- Mo (110) in contact with WO3 (−101) (monoclinic tungsten trioxide type): ML-r2SCAN+rVV10 (remark: this method failed a lab check) work of separation 1.69 J/m²
- Sr14TlSbTe7Se9 (0 1 0) in P-1, from the bulk band edges: ML-r2SCAN+rVV10 ionization energy 4.10 eV
- V5MoN6 in P-62m, (10-10) surface: an ML model of the study of adsorption in HSE06 (starting from r2SCAN's structures) adsorption energy of H by HSE06 -1.25 eV
- MgPt2P2 in P3221: ML-DFT-PBEsol shear modulus 37.7 GPa
- MgCo4Sn2 in I4/mcm, Co and Sn on each other's sites, charge: 0: ML-DFT-r2SCAN energy to exchange two nearby atoms 1.31 eV
- amorphous Lu0.43Si0.36Na0.21O0.75N0.48: ML-r2SCAN+rVV10 (remark: a learned potential made the glass) formation energy -2.47 eV/atom
- Rb3Ag3As2 (0001) in R-3m: an ML model of the study of adsorption in HSE06 (starting from r2SCAN's structures) adsorption energy of F by HSE06 -0.26 eV
- orthorhombic LaCrO3 (100)/GaTaO4 (110) [P2/c] heterostructure: ML-r2SCAN+rVV10 with HSE06 band edges valence offset (film less substrate) 1.29 eV